Surrogate-model predictions for real and hypothetical materials (not simulated directly):

YScSb2 (I-43m) / ML-r2SCAN, quasi-harmonic to first order / mean linear thermal expansion at 300 K by r2SCAN: 11.2 10⁻⁶/K
Hf4InC2As (P-6m2), (0001) surface / ML-DFT (r2SCAN) / surface energy: 1.72 J/m²
orthorhombic CoGa$_2$Al (Cmmm, No. 65), (010) facet / ML-DFT (r2SCAN) / surface energy: 1.17 J/m²
I-42d CaGeN2(100) on P4/nmm CaHCl(001) / ML-r2SCAN+rVV10 with HSE06 band edges / valence offset (film less substrate): 1.22 eV
rhombohedral ordered Ba$_{0.5}$Sr$_{0.5}$SbO$_3$ (R3, No. 146), (01$\bar{1}$5) facet / ML-DFT (r2SCAN) / surface energy: 0.37 J/m²
SrZr$_x$Ti$_{1-x}$O$_3$ (x = 0.25)–PbTiO$_3$ heterointerface, coherently strained to (001)-oriented SrTiO$_3$ / an ML model of a dielectric-dependent hybrid with spin–orbit coupling (remark: this method failed a lab check) / hole barrier from the first layer into the second: -1.22 eV
Ge-S-Te glass (33 at.% S and 15 at.% Te, balance Ge) / ML-r2SCAN+D3 (remark: a learned potential made the glass) / predicted gap without tail states: 1.33 eV
tetragonal LiBe$_2$AlTe$_4$ (I4/mmm, No. 139) / ML-HSEsol / formation energy: -0.47 eV per atom